Neural-network predictions for possibly hypothetical materials (not first-principles results).

We ran ML-r2SCAN meta-GGA on a (111) slab of lacunar spinel Nb₄GaS₈ and found that its surface energy is 0.5 J/m². When the (110) surface of CuPd2TiS4 (I-42m) is calculated with ML-r2SCAN meta-GGA, the surface energy is 0.5 J/m². When a (331) slab of Sc₆BBi₂ (Fm3̄m, cubic) is calculated with ML-r2SCAN meta-GGA, the surface energy is 1.0 J/m². We ran ML-r2SCAN meta-GGA on the (001) surface of BiPtTe (P21/m) and found that its surface energy is 0.3 J/m². When the (01-12) surface of Ba2AgPdSnSb (P3m1) is calculated with ML-r2SCAN+rVV10, the surface energy is 0.8 J/m². When a (011̄2) slab of Ti₂HfN₃ (P3̄m1, trigonal) is calculated with ML-r2SCAN meta-GGA, the surface energy is 1.5 J/m². When a (112̄3) slab of Zn₃CaCs₄F₁₂ (R3̄m, rhombohedral) is calculated with ML-r2SCAN meta-GGA, the surface energy is 0.4 J/m². When a (112) slab of NbSnZr₄HfLuO₁₆ (P4̄2m, tetragonal) is calculated with ML-r2SCAN meta-GGA, the surface energy is 1.3 J/m². We ran ML-r2SCAN meta-GGA on the (110) surface of Ba2ScGeS5 (Cmc21) and found that its surface energy is 0.5 J/m². We ran ML-r2SCAN meta-GGA on a (102̄) slab of WSr₃O₆ (P2₁/c, monoclinic) and found that its surface energy is 1.0 J/m². When a (110) slab of Pd₁₀Ir₃CoFe₄Be₆ (P4/mmm, tetragonal) is calculated with ML-r2SCAN meta-GGA, the surface energy is 2.1 J/m². We ran ML-r2SCAN meta-GGA on a (110) slab of CoZn₃Se₄ (I4̄2m, tetragonal) and found that its surface energy is 0.5 J/m². When a (210) slab of MnBaTe₂ (Pnma, orthorhombic) is calculated with ML-r2SCAN+rVV10, the surface energy is 0.5 J/m². When the (111) surface of Sr2Pd2As (C2/m) is calculated with ML-r2SCAN+rVV10, the surface energy is 0.8 J/m². We ran ML-r2SCAN meta-GGA on a (221) slab of GaNb₆Ta (Pm3̄, cubic) and found that its surface energy is 2.5 J/m². We ran ML-DFT (PBEsol) on a (0001) slab of YBaO₂ (R3̄m, rhombohedral) and found that its surface energy is 0.7 J/m².